ML estimates (not calculations).

formula; space group; system; functional; remark; result
melt-quenched amorphous indium-tellurium-selenium (19 at.% In, 70 at.% Te and 11 at.% Se); -; -; ML-r²SCAN with HSE06's shift; "a learned potential made the glass; this method failed a lab check"; predicted Tauc gap 0.71 eV
melt-quenched amorphous (Ge0.74Ti0.26)O2; -; -; ML-r²SCAN+rVV10; a learned potential made the glass; Young's modulus 51.4 GPa
TaMnRuGe; F-43m; (110)-oriented surface; ML-r2SCAN meta-GGA; -; work function 4.46 eV
AlSb–In0.0625Al0.9375As0.3125Sb0.6875 heterointerface, coherently strained to (001)-oriented AlSb; -; -; ML-HSE06+SOC; this method failed a lab check; hole barrier from the first layer into the second 0.02 eV